Surrogate-model predictions

HfO2 [Pca21], interstitial Fe [+2], polar orthorhombic by ML-estimated HSE06 → kinetic barrier to long-range diffusion 2.75 eV
α-quartz SiO2 [P3221], complex of Cd in place of one Si atom and a Nb_Si substitution by ML-estimated HSE06 (remark: shallow levels aren't counted) → transition level for +1/0 relative to the VBM 1.15 eV